Neural-network predictions (not simulated directly):

We ran ML-r²SCAN on RbZn2(BO3)Cl2 in R32 and found that its energy difference between the first and second conduction bands is 2.22 eV.
When KPaN2 in R-3m is calculated with ML-r²SCAN, the energy difference between the first and second conduction bands is 0.71 eV.
We ran ML-r²SCAN on Li2BiAlO4 in P-3m1 and found that its energy difference between the first and second conduction bands is 1.54 eV.
When BaLaAsO in Pmc21 is calculated with ML-r²SCAN+rVV10, the energy difference between the first and second conduction bands is 0.65 eV.